Surrogate-model predictions for real and hypothetical materials (not simulated directly):

With ML-r2SCAN meta-GGA, we obtain for Ni2Ga3Si2 in P4/mmm a longitudinal elastic wave velocity (v$_{l}$) of 5.44 km s⁻¹.

With ML-r2SCAN meta-GGA, we obtain for AuBa$_{2}$Pd$_{3}$Sc$_{4}$ in P$\bar{4}$m2 a worst-axis resistivity scaling figure of merit ρ$_{0}$ × λ of 40.2 ×10⁻¹⁶ Ω m².